Surrogate-model predictions

RbO (001)/Li2Se (110) interface by ML-r²SCAN+rVV10 → work of separation 0.22 J/m²
TiH2 (112)/Mo (111) interface by ML-r²SCAN+rVV10 → work of separation 3.33 J/m²
Ru (0001) deposited on MoC (10−10) (tungsten carbide structure) by ML-r²SCAN+rVV10 (remark: this method has passed no lab check, and failed one on pairs that react) → work of separation 5.41 J/m²
CuAl2 (211)/ScS (100) interface by ML-r²SCAN+rVV10 → work of separation 1.37 J/m²